Estimates, from a fitted model

For each compound: ML-estimated enthalpy of formation ΔH_f [eV/at.]; ML-estimated Debye temperature [K]; ML-estimated volume per atom [Å³]; ML-estimated bulk modulus [gigapascals]
Li3InSnO5 | -2.11 500 10.22 103
YbAgTe2 (I-4m2) | -0.97 160 28.1 46.8
ZrZn2SO7 | -2.28 420 12.51 92